Surrogate-model predictions

* P63/mmc MoS2(0001) on Cmc21 Mg2PN3(100): ML-predicted r2SCAN+rVV10 separation work 0.5 J/m2